hexagonal Tm(0001) on top of orthorhombic CaSc2O4(001) by ML-r2SCAN+rVV10 with HSE06 band edges (remark: this method failed a lab check; 4f levels left out) → Schottky barrier to the conduction band 0.68 eV
AuLa on an a-HfO2 substrate by ML-DFT (r2SCAN) (remark: a learned potential made the glass; this method failed a lab check) → eWF 3.37 eV
cubic Sc3GaN (Pm-3m), (111) surface plane by ML-RPBE → DFT-RPBE adsorption energy E_ads of O -3.18 eV
rhombohedral ZrMn6Ge4 (R-3m), neutral zirconium vacancy, under zirconium-rich conditions by ML-DFT (r2SCAN) → energy of formation 2.63 eV
trigonal Mg14Si7GeSeO32 (P-3) by ML-r2SCAN+rVV10 → G-modulus 87 GPa
tetragonal NbMnIrGa (I-4m2) by ML-hybrid DFT (HSE06) → predicted bandgap 0.00 eV
tetragonal BaNi2SbP (I4/mmm) by ML-DFT (r2SCAN) → bulk elastic modulus 70 GPa
cubic Al(100) on top of rhombohedral La4Ti3O12(0001) by ML-r2SCAN+rVV10 with HSE06 band edges (remark: this method failed a lab check) → Schottky barrier to the conduction band 0.38 eV
tetragonal Hf2ReIr (P4/mmm) by ML-DFT (r2SCAN) → predicted bandgap 0.00 eV
monoclinic MgZn2Se3 (P21/c) by ML-DFT (r2SCAN) → effective hole mass 1.07 m_e
junction between NaSbO3 and LaLu0.25Al0.75O3 on a (001) Sr0.5Ca0.5TiO3 substrate by an ML model of a dielectric-dependent hybrid+SOC (remark: this method failed a lab check) → VBM of the first layer relative to the second layer -1.18 eV
tetragonal Hf2AlGe4 (P-4m2) by ML-DFT (r2SCAN) (remark: without LO-TO splitting) → highest Γ-point phonon frequency 299 cm⁻¹